Estimates, from a fitted model

Columns: ML-estimated band gap energy [eV]; ML-estimated highest optical mode frequency [cm⁻¹]
Fe2.26Bi2.74S7 = 0.58 333
GaAs0.67Sb0.33 = 0.88 260
Zn0.89Mn0.11S = 3.45 345
TeBr4 = 2.41 226
CuGa0.96In0.04S2 = 2.40 372
Li6ZnIn8Si3S22 = 3.35 544
CsMg0.5W1.5O6 = 3.86 992
Y2Ti3ZnS10 = 0.98 413
Na2Ce3V6N2O25 = 2.35 1189
CsPbBr1.96Cl1.04 = 2.49 144
RbGe1.7Hf0.3N3 = 3.21 884
K6Ta0.63Nb3.37S25 = 1.95 530
Zr0.1Ti0.9S3 = 1.07 558
Rb2AgAsF6 = 4.05 542
HoGaO3 = 5.09 690
Ca3Al0.9In0.1Sb3 = 0.90 307
Y6Al2ZnS13 = 2.97 464
Nb3N5 = 1.40 806
Sr2NiMnO6 = 1.28 653
SrCr2S4 = 1.42 380
Sn0.8Ca0.2Se = 0.76 172
Pr3Bi0.75Ir0.25O7 = 1.52 686
Cu1.71Ag0.29WS4 = 2.08 469
Al3In2Ag3Te9 = 1.51 318